Rough figures, taken from calculations and perturbed at random.

If you need the pair binding energy (isolated defects minus complex) for neutral pair from neutral constituents for a pair made of fluorine on the oxygen site and a nitrogen antisite on the oxygen site in sinoite (disilicon dinitride oxide) (remark: the host may rearrange around F_O(0)), approximate hybrid DFT (HSE06) gives 3.00 eV.
Using approximate hybrid DFT (HSE06), we find that the conduction-band edge of GaAs above that of Ge for the heterojunction formed by GaAs on (110)-oriented Ge is about 0.16 eV.
Density functional theory with approximate r2SCAN+rVV10 with HSE06 band edges puts the conduction-band edge of CdS above that of LiZnN for LiZnN(100) (F-43m) covered by CdS(11-20) (P6_3mc) at -1.2 eV.
If you need the E_mig within the (0 0 1) plane for As_i migration in bulk 2H-tungsten disulfide (q=+1, unpaired electrons: 2) (remark: r2SCAN's barrier changed by -0.22 eV from the smaller supercell to the larger, so it may not be converged in the cell's size), approximate DFT (r2SCAN) gives about 0.1 eV.
Method: approximate hybrid DFT (HSE06); property: change in the band offsets of In0.5Al0.5P relative to In0.5Ga0.5P; structure: the In0.5Al0.5P/In0.5Ga0.5P(001) heterojunction with an interfacial Bi_P defect (impurity sheet density 1.55×10¹⁴ cm⁻²); value: about 0.00 eV.
We report the approximate hybrid DFT (HSE06) E_c − ε(2+/0) for a pair made of silicon on the aluminum site and tellurium on the arsenic site in zinc-blende aluminum arsenide as 0.82 eV.
The value we adopt for the approximate dielectric-dependent hybrid + SOC valence-band edge of SrSnO3 above that of KTa0.25Nb0.75O3 of the SrSnO3/KTaxNb1−xO3 (x = 0.25) interface on a (001) KTaO3 substrate is about -0.52 eV.
The approximate DFT (r2SCAN) number for the unrelaxed work of separation of crystalline Al3Ta in contact with amorphous ZrO2, with 7 O/nm² at the interface (remark: a learned potential made the glass) is about 2.45 J m⁻².
Approximate hybrid DFT (HSE06) puts the ΔE_seg (GaN bulk → interface) for Mg in place of Ga or In at the interface of In0.25Ga0.75N on GaN(0001) (2.85×10¹⁴ per cm²) at about -0.1 eV.
